ML estimates (not calculations)

Crystal; Symmetry; Theory; Result
CuScOSe; P4/nmm; ML-HSE06; normal-incidence reflectance below the band gap 0.22
MgHfGe2O7; C2; ML-r2SCAN; wavenumber ν̃ of the most intense IR line 744 cm-1